{"formula": "trigonal BiIr₂Te₃", "sg": "P3̄m1, no. 164", "xc": "ML-HSE06", "estimated energy band gap [eV]": 0.00}
{"formula": "monoclinic Tl₅I₃Br₂", "sg": "C2/m, no. 12", "xc": "ML-HSE06", "estimated energy band gap [eV]": 2.59}
{"formula": "CsLaAl2Br8", "sg": "R-3", "xc": "ML-HSE06", "estimated energy band gap [eV]": 3.62}
{"formula": "trigonal Mg₂Ta₂Zn₂NiO₁₀", "sg": "P3̄1m, no. 162", "xc": "ML-HSE06", "estimated energy band gap [eV]": 4.79}
{"formula": "tetragonal BaSn₂ClF₅", "sg": "P4/nmm, no. 129", "xc": "ML-HSE06", "estimated energy band gap [eV]": 3.78}
{"formula": "LuYO2F2", "sg": "R3m", "xc": "ML-HSE06", "estimated energy band gap [eV]": 6.68}
{"formula": "hexagonal Na₂CO₃", "sg": "P6₃/mcm, no. 193", "xc": "ML-HSE06", "estimated energy band gap [eV]": 5.45}
{"formula": "trigonal SrScSiF", "sg": "P3m1, no. 156", "xc": "ML-DD-RSH-CAM with spin-orbit coupling", "estimated energy band gap [eV]": 0.87}
{"formula": "tetragonal CuCd₂GaS₄", "sg": "I4̄2m, no. 121", "xc": "ML-HSE06", "estimated energy band gap [eV]": 1.86}
{"formula": "triclinic Zn₃₀OTe₂₃Se₆", "sg": "P1, no. 1", "xc": "ML-HSEsol", "estimated energy band gap [eV]": 1.63}
{"formula": "monoclinic CsNaAl₄Sb₂Te₄", "sg": "C2, no. 5", "xc": "ML-HSE06", "estimated energy band gap [eV]": 2.01}
{"formula": "orthorhombic CaSb₂O₆", "sg": "Pbcn, no. 60", "xc": "ML-HSE06", "estimated energy band gap [eV]": 4.27}